Please note that all values here are machine-learned estimates of the indicated method's results, not actual calculations or measurements. Some random noise has been added.

The entry for HfSi2(101) (C49 structure) coated with NiAl(110), with Mn at an areal density of 9.4 nm^-2 at the boundary (remark: this method has passed no lab check, and failed one on pairs that react) records the surrogate r2SCAN+rVV10 relaxed work of separation as 3.76 J/m2.
Surrogate r2SCAN puts the minimum segregation energy (interface minus semiconductor interior, at the most favourable site) for an interstitial vanadium atom at the plane of contact between amorphous Al0.6Si0.4O1.7 and Si(001) (remark: an idealized interface; a learned potential made the glass) at 0.2 eV.
This section concerns interstitial Ti at an interface site in the YZn/Si(110) stack (remark: an idealized interface), whose segregation energy per atom (most stable interface position minus a position inside the semiconductor) in surrogate r2SCAN is -1.9 eV.
The surrogate r2SCAN functional places the segregation energy (best interface site versus semiconductor bulk, negative values favour pile-up) for the N-on-Ge substitution at the Ge(111) face beneath a layer of ScGe (remark: an idealized interface) at about -3.10 eV.
When substitutional Si sitting between the Ni2Si (Co2Si type) film and the Ge(111) surface (remark: an idealized interface) is treated with surrogate r2SCAN, the interfacial segregation energy (energy at the preferred interface site, taking the semiconductor interior as zero) is -0.5 eV.
The pair binding energy (neutral charge states, negative if unbound) obtained with surrogate HSE06 for Al at an interstitial site in the first coordination shell of substitutional Sn on the Ti site in tetragonal SrTiO3 is 0.4 eV.
The surrogate HSE06 data give the interstitial trapping energy (energy before capture minus energy after, neutral charge states throughout) for an extra Ag atom between lattice sites held at a dopant-vacancy complex of composition Sn2V in germanium as 2.4 eV.
We report the surrogate r2SCAN segregation energy (energy change on moving the dopant from inside the semiconductor to its most stable interface site) for one Al atom in an interstitial position at the interface of Ge(111) with an overlayer of ScGe (CrB type) (remark: an idealized interface) as -2.1 eV.
The surrogate r2SCAN data give the film-substrate work of separation (including relaxation, with the impurity remaining on the surface where it is more stable) for the TiN(001)-on-β-YF3-type YF3(010) interface carrying 12.7 atoms/nm² of Mg (remark: not checked against measurements) as 0.31 J/m2.
For reference, the surrogate HSE06 defect-defect binding energy for interstitial Na adjacent to In on the Mg sublattice in rock-salt MgO (remark: all defects neutral) is 0.0 eV.
Using surrogate HSE06, we find that the neutral-pair binding energy for the nearest-neighbour configuration of an interstitial Zn atom and Cr at an interstitial site in bixbyite Sc2O3 is 1.0 eV.
For the neutral-pair binding energy (positive when the pair is more stable than its separate neutral parts) for the Ta_i defect immediately neighbouring N on a host lattice site in silicon, the surrogate HSE06 value is about 2.4 eV.
In the surrogate HSE06 description of an extra C atom between lattice sites trapped by a complex of one vacancy and two Al on adjoining lattice sites in Ge (Fd-3m) (remark: all defects neutral), the interstitial trapping energy is about 4.8 eV.
